| compound | space group | functional | result |
|---|---|---|---|
| KAgHgGeS$_4$ | I$\bar{4}$ | ML-r2SCAN+rVV10, quasi-harmonic to first order | r²SCAN orientation-averaged coefficient of linear thermal expansion at room temperature 13.7 ppm/°C |
| Pd$_2$AuAs$_6$ | Pca2$_1$ | ML-r2SCAN meta-GGA | formation energy per atom -0.22 eV per atom |